a-Ti$_{0.7}$In$_{0.3}$O$_{1.85}$ in contact with 4H-SiC | ML-r2SCAN with hybrid band edges (remark: a learned potential made the glass; this method failed a lab check) | CBO (barrier for electrons) -0.5 eV
interface of InP with In$_{0.25}$Al$_{0.75}$As$_{0.1875}$Sb$_{0.8125}$, (001) orientation, at the in-plane lattice constant of InP | ML-HSE06 + spin-orbit coupling (remark: this method failed a lab check) | conduction-band edge of In$_{0.25}$Al$_{0.75}$As$_{0.1875}$Sb$_{0.8125}$ above that of InP 0.6 eV